Machine-learning estimates, not calculations

| Formula | Theory | Interfacial work of separation [J/m^2] |
|---|---|---|
| Co2FeAl(100)/LuMg(100) junction | estimated r²SCAN+rVV10 | 3.75 |
| Cmcm CaAg(010) on I4/mcm Hf2Si(101) | estimated r²SCAN+rVV10 | 1.75 |